Estimates, from a fitted model

# ML-estimated bandgap [electron volts]; ML-estimated modulus of compression [gigapascals]
Ga₁.₁Cu₀.₈Se₂.₂ 1.6, 60
AuTlCs₂Cl₆ 2.0, 17
Cr₂CsP₄O₁₆ 1.8, 31
IrFeBa₂Se₆ 0.37, 51
Dy₀.₂La₁.₈YbSbO₇ 3.6, 150
LaZn₂RbF₂O₃ 4.7, 69
Pb₅Se₂I₆ 1.9, 20
Lu2VRhO6 1.1, 180